These calculated values have been blurred a little, so none is exact

crystal & system & theory & remark & binding energy (positive if they attract) (between neutral defects) [eV] \\
\hline
monoclinic HfO₂ & calcium–niobium complex (CaHf–NbHf) & approximate HSE06 & the host may rearrange around Ca_Hf(0) & 2.29 \\